Learned estimates of DFT results for known or invented materials (not calculations):

formula  space group  functional  maximum on-site magnetic moment [μB]
Au4Ir3CuNb5  C2/m  ML-r2SCAN  0.27
ZnRu2La2  C2/c  ML-LDA  0.18